{"formula": "Ga2 Ge1 Li2 Se6", "sg": "Fdd2, No. 43", "xc": "ML-r²SCAN", "remark": "without LO-TO splitting", "highest optical phonon frequency at Γ [cm^-1]": 335}
{"formula": "Mg3 N3 Y1", "sg": "P63/mmc, No. 194", "xc": "ML-r²SCAN", "remark": "without LO-TO splitting", "highest optical phonon frequency at Γ [cm^-1]": 690}
{"formula": "K3 Sb1 Te3", "sg": "P213, No. 198", "xc": "ML-r2SCAN+rVV10", "remark": "without LO-TO splitting", "highest optical phonon frequency at Γ [cm^-1]": 174}
{"formula": "Sr7CuRu8F48", "sg": "P1", "xc": "ML-r²SCAN", "remark": "without LO-TO splitting", "highest optical phonon frequency at Γ [cm^-1]": 666}
{"formula": "Al3 Au3 C2 Li2", "sg": "P-4m2, No. 115", "xc": "ML-r²SCAN", "remark": "without LO-TO splitting", "highest optical phonon frequency at Γ [cm^-1]": 854}
{"formula": "CaAs2O4", "sg": "C2", "xc": "ML-r2SCAN+rVV10", "remark": "without LO-TO splitting", "highest optical phonon frequency at Γ [cm^-1]": 832}
{"formula": "ordered SrCd0.5Zn0.5S2", "sg": "I-42m, No. 121", "xc": "ML-r²SCAN", "remark": "without LO-TO splitting", "highest optical phonon frequency at Γ [cm^-1]": 316}
{"formula": "Li3Al3Cr4S6O6", "sg": "Pc", "xc": "ML-r²SCAN", "remark": "without LO-TO splitting", "highest optical phonon frequency at Γ [cm^-1]": 738}
{"formula": "Sr3TbNiRuO8", "sg": "P21/c", "xc": "ML-r²SCAN", "remark": "without LO-TO splitting", "highest optical phonon frequency at Γ [cm^-1]": 739}
{"formula": "F8 Li2 Ni3", "sg": "P-4, No. 81", "xc": "ML-r2SCAN+U", "remark": "without LO-TO splitting", "highest optical phonon frequency at Γ [cm^-1]": 528}
{"formula": "Ge2 O7 Tl2", "sg": "C2/m, No. 12", "xc": "ML-r²SCAN", "remark": "without LO-TO splitting", "highest optical phonon frequency at Γ [cm^-1]": 906}
{"formula": "La2 Na2 S4 Ti1", "sg": "P42/mcm, No. 132", "xc": "ML-r²SCAN", "remark": "without LO-TO splitting", "highest optical phonon frequency at Γ [cm^-1]": 328}